Predictions of a model fitted to DFT for possibly hypothetical materials.

ML-r²SCAN run on orthorhombic Ga3AsS3 (Pmm2, orthorhombic) finished: (k_t²)_max = 0.85 %
ML-r²SCAN run on monoclinic Cs3DyZr4AlZn3 (Cm, monoclinic) finished: imaginary dielectric function ε2 (interband only) at 2 eV = 15.0